1. R-3 Pd20Te7(10-11) on I-42d CuGaS2(103): ML-r2SCAN+rVV10 (remark: this method failed a lab check) separation work 1.49 J m-2
2. BaMoO₃ (111) (Pm3̄m) on Al₄C₃ (0001) (R3̄m): ML-r2SCAN+rVV10 (remark: this method failed a lab check) separation work 1.62 J m-2
3. GeO₂ (101̄0) (P3₁21) on HfO₂ (011) (Pbca): ML-r2SCAN+rVV10 (remark: this method failed a lab check) separation work 2.68 J m-2
4. YAlO₃ (001) (Pnma) on CuGaO₂ (011̄2) (R3̄m): ML-r2SCAN+rVV10 (remark: this method failed a lab check) separation work 1.69 J m-2